Estimates, from a fitted model

As for Mo₂Li₂O₇, its ML-estimated static dielectric constant is 8.
The reference value for the ML-estimated static dielectric constant of V₂Ta₂Ba₅O₁₅ is 15.8.